Neural-network predictions (not first-principles results):

cubic yttrium mononitride (Fm-3m) / ML-r²SCAN / electronic permittivity: 9.5
rhombohedral Hf3 Si2 (R-3m), (01-15) face / ML-r²SCAN / work function: 4.12 eV
amorphous Sb19Si13Te62Se6 / ML-r2SCAN+D3 (remark: a learned potential made the glass) / formation energy: -0.01 eV/atom
monoclinic Ge2 S3 (C2) / ML-r2SCAN and r2SCAN+rVV10 / static dielectric constant: 8.8
Ta (Im-3m), dilute Ir solute / ML-r²SCAN / heat of solution from its element: -1.91 eV
triclinic Li4 O11 Sn1 U2 Zn1 (P-1) / ML-r²SCAN / predicted band gap: 2.07 eV
cubic Lu2 Se4 Zn1 (Fd-3m) / ML-r²SCAN / predicted band gap: 0.66 eV
monoclinic Co1 Cu1 F6 Mg1 (C2/c) / ML-r2SCAN+U and HSE06 / electronic permittivity: 2.28
Cr (110)/LaInO3 (010) / ML-r2SCAN+rVV10 (remark: this method failed a lab check) / work of separation: 3.26 J/m²
non-crystalline 54ZnO-25WO3-21TiO2 (mol%) / ML-r2SCAN with HSE06's shift (remark: a learned potential made the glass; this method failed a lab check) / predicted Tauc gap: 4.02 eV
monoclinic ordered Cd0.5Zn0.5Te0.75S0.25 (C2) / ML-r2SCAN+rVV10 / hole mass: 0.52 m_e
orthorhombic Hf5 Ir6 Mg1 (Immm), (001) face / ML-r²SCAN / surface energy: 1.92 J/m2
Mg4Be2ZnTe7 (P-1), Mg migration by the interstitial mechanism, charge: 2, path: the easiest / ML-HSE06 on a learned potential's paths / migration barrier: 0.52 eV
C (100) (Fd-3m) with a Cu2ZnSiTe4 (001) (I-42m) overlayer / ML-r2SCAN+rVV10 with HSE06 band edges / valence offset (film less substrate): 1.07 eV
junction between K0.5Na0.5TaO3 and Ba0.5Sr0.5TiO3 on a (001) YScO3 substrate / an ML model of a dielectric-dependent hybrid+SOC (remark: this method failed a lab check) / electron barrier from the first layer into the second: -0.22 eV
amorphous Sb51Ge8Se41 / ML-r2SCAN with HSE06's shift (remark: a learned potential made the glass; this method failed a lab check) / predicted Tauc gap: 0.60 eV
tetragonal Al9 Ga2 Zn1 (P4/mmm) / ML-r²SCAN / shear modulus: 30.0 GPa
orthorhombic diantimony pentoxide (P212121), C on the Sb site (C_{Sb}) / ML-r2SCAN with HSE06 band edges (remark: further charges may be stable) / transition level above valence band (0/-1): 1.66 eV
Zr3V3PdC2 (Cmcm) / ML-r²SCAN / phonon-limited resistivity at 300 K: 55 μΩ cm
BaTa2O6 (100) (Pbcn) with a LaInO3 (110) (Pnma) overlayer, coincidence cell 2 / ML-r2SCAN+rVV10 with HSE06 band edges / valence offset (film less substrate): 0.43 eV
a-Zn0.9Al0.1O1.05/monolayer MoS2 heterojunction / ML-r2SCAN with hybrid band edges (remark: a learned potential made the glass; this method failed a lab check) / electron barrier: 0.72 eV
monoclinic titanium pyroarsenate (P21/c), As vacancy defect (Vac_{As}) / ML-r2SCAN with HSE06 band edges (remark: further charges may be stable) / transition level above valence band (+1/0): 2.22 eV
Os (0001)/Nb2O5 (111) / ML-r2SCAN+rVV10 with HSE06 band edges / electron barrier: 0.76 eV
tetragonal Ge2 In1 Ir2 P1 (I41/amd) / ML-r²SCAN / predicted band gap: 0.00 eV